Ta27Sn4Pt3RhW3 [P1] by ML-r2SCAN → C11 353 GPa
ScAg2SbS4 [P2/m] by ML-r2SCAN → C44 18.7 GPa
Ba3Al7Zn9Cu4Ge7Ru7 [P4/nmm] by ML-r2SCAN → ρλ 29.8 ×10⁻¹⁶ Ω m²
thortveitite-type Cd2V2O7 by ML-r2SCAN → below-gap reflectance 0.123
Y6Mn4NiSb3As3 [P-62m] by ML-r2SCAN → spectral width of the indefinite-permittivity range 0.000 eV
MgSc5Cu12Mo3Rh2 [P4/mmm] by ML-r2SCAN → ρ × λ (worst axis) 28.6 ×10⁻¹⁶ Ω m²
Ra3Ca2Ge8S19 [P1] by ML-r2SCAN → elastic modulus (E) 39.2 GPa
Zr2NiPt intermetallic [P2_1/m] by ML-r2SCAN → longitudinal elastic wave velocity (vl) 4.68 km s⁻¹
rubidium magnesium manganese chloride Rb3MgMn2Cl9 [R3m] by ML-r²SCAN+U+rVV10 shifted to the HSE06 gap → n(E ⊥ c) at 589 nm 1.73
Ta2PdAu2 intermetallic [Cmcm] by ML-r2SCAN → K/G 3.45
ordered GeSe1.5S0.5 [P4_2/nmc], temp. 300 K by ML-r2SCAN → ω at 50% κph accumulation 66.2 cm^-1
H2TeO4 [P212121] by ML-r²SCAN+rVV10 → longitudinal elastic wave velocity (vl) 4.87 km s⁻¹